Learned estimates of DFT results for materials that may not exist

With ML-r2SCAN, we obtain for melt-quenched amorphous ZrAlPt (atomic ratio Zr:Al:Pt = 56:22:22) (remark: a learned potential made the glass) a formation energy of -0.61 eV/atom.
Calculations on amorphous Ti41B30W29 with ML-r2SCAN (remark: a learned potential made the glass) yield a formation energy of -0.18 eV/atom.